Estimated by a model fitted to DFT

cubic CoSi (111)/cuprite Cu2O (111) was studied in estimated r2SCAN+rVV10 (remark: this method failed a lab check: work of separation), where its work of separation equals 2.18 J/m².
Within estimated r2SCAN+rVV10, orthorhombic PtSi (100)/hexagonal ScB2 (10-11) is found to have a work of separation of 3.14 J/m².
Within estimated r2SCAN+rVV10, β-Mg2V2O7 (010)/trigonal MgBe2N2 (0001) is found to have a work of separation of 0.71 J/m².
fcc Pt (110)/cubic GaAs (111)A was studied in estimated r2SCAN+rVV10 (remark: this method failed a lab check: work of separation), where its work of separation equals 3.26 J/m².
Pm-3n Nb3Au(100) on P-3m1 TiSe2(0001) was studied in estimated r2SCAN+rVV10, where its work of separation equals 1.95 J/m².
Within estimated r2SCAN+rVV10, trigonal AgScSe2 (0001)/InSe (0001) [P-6m2] is found to have a work of separation of 0.56 J/m².
Within estimated r2SCAN+rVV10, tetragonal TmOI (001)/cubic NbRuSb (100) is found to have a work of separation of 0.75 J/m².
Within estimated r2SCAN+rVV10, Ni (111)/ZnWO4 (010) (remark: this method failed a lab check: a work of adhesion's change between two substrates) is found to have a work of separation of 1.16 J/m².
Within estimated r2SCAN+rVV10, Sr(001) on WB(110) (α-MoB structure) (remark: this method has passed no lab check, and failed one on pairs that react) is found to have a work of separation of 1.94 J/m².
triclinic Bi4O7 (010)/rhombohedral RbLuS2 (0001) was studied in estimated r2SCAN+rVV10, where its work of separation equals 1.19 J/m².
Within estimated r2SCAN+rVV10, tetragonal Hf2Ge (101)/rhombohedral RbDyO2 (10-11) (remark: this method failed a lab check: work of separation) is found to have a work of separation of 1.24 J/m².
Within estimated r2SCAN+rVV10, orthorhombic YGe (010)/hexagonal SrAgP (0001) (remark: this method failed a lab check: work of separation) is found to have a work of separation of 1.69 J/m².
Within estimated r2SCAN+rVV10, rhombohedral Y2C (0001)/hexagonal YCu5 (0001) is found to have a work of separation of 2.64 J/m².
P42/mnm CoGa3(001) on P-4m2 CdZnTe2(112) [zincblende (110)] was studied in estimated r2SCAN+rVV10 (remark: this method failed a lab check: work of separation), where its work of separation equals 1.18 J/m².
fcc Pt (100)/tetragonal WSi2 (110) was studied in estimated r2SCAN+rVV10, where its work of separation equals 4.99 J/m².
antiperovskite Ti3AlN (100)/cubic ScAs (100) was studied in estimated r2SCAN+rVV10, where its work of separation equals 1.69 J/m².
Within estimated r2SCAN+rVV10, Cd (0001)/SrMoO4 (112) (remark: this method failed a lab check: a work of adhesion's change between two substrates) is found to have a work of separation of 0.42 J/m².
Within estimated r2SCAN+rVV10, tetragonal Pd4Se (110)/CrB-type TaB (111) is found to have a work of separation of 4.67 J/m².
Within estimated r2SCAN+rVV10, cubic SnF3 (100)/orthorhombic PtGeSe (010) is found to have a work of separation of 0.44 J/m².
I41/amd Sn(110) on Fm-3m Pt(100) was studied in estimated r2SCAN+rVV10, where its work of separation equals 3.77 J/m².
cubic Ir (111)/tetragonal MoO2 (100) was studied in estimated r2SCAN+rVV10, where its work of separation equals 2.23 J/m².
P21/m Ir4Si5(001) on Fm-3m Rh(111) was studied in estimated r2SCAN+rVV10, where its work of separation equals 4.51 J/m².
Fm-3m Au(111) on P-6m2 ZrTe(10-10) was studied in estimated r2SCAN+rVV10, where its work of separation equals 0.9 J/m².
cubic ThN (111)/monoclinic Al2O3 (100) was studied in estimated r2SCAN+rVV10 (remark: this method failed a lab check: work of separation), where its work of separation equals 0.95 J/m².
Ga (010)/MoSi2 (110) was studied in estimated r2SCAN+rVV10 (remark: this method has passed no lab check, and failed one on pairs that react), where its work of separation equals 2.31 J/m².
Au (111)/Li-terminated LiAlO2 (101) was studied in estimated r2SCAN+rVV10 (remark: this method failed a lab check: a work of adhesion's change between two substrates), where its work of separation equals 0.55 J/m².
Within estimated r2SCAN+rVV10, hexagonal TiSe (10-10)/B2 ErMg (100) is found to have a work of separation of 2 J/m².
δ-NbN (100)/cubic LuMg (100) was studied in estimated r2SCAN+rVV10, where its work of separation equals 2.46 J/m².
orthorhombic Y4C5 (110)/bcc Li (100) was studied in estimated r2SCAN+rVV10, where its work of separation equals 1.42 J/m².
cubic TaN (100)/hexagonal FeSn (0001) was studied in estimated r2SCAN+rVV10, where its work of separation equals 2.9 J/m².
Within estimated r2SCAN+rVV10, rhombohedral RbYS2 (10-11)/rhombohedral RbLaSe2 (10-14) is found to have a work of separation of 0.33 J/m².
Zr (0001)/NaCl (001) was studied in estimated r2SCAN+rVV10 (remark: this method failed a lab check: a work of adhesion's change between two substrates), where its work of separation equals 0.64 J/m².